compound; space group; method; estimated energy gap [eV]
MnO16P4Sb3; Pm, no. 6; ML-DFT-HSE06; 1.12
Cs5Li3Ba4Mg4H24; R3m; ML-DD-RSH-CAM with spin-orbit coupling; 4.43
AgAsAuBeSe4; I-4, no. 82; ML-HSE06+D3; 0.00
Hg3O5Sn6Sr5; I4mm, no. 107; ML-DFT-HSE06; 0.00
B4HN5Sr; P2_1/c, no. 14; ML-DFT-HSE06; 4.40
Br2ClNa3; Immm, no. 71; ML-DFT-HSE06; 5.67
Li3LuN4SiSr; P2_1/m, no. 11; ML-DFT-HSE06; 3.12
YN; P1; ML-G0W0 with spin-orbit coupling; 1.64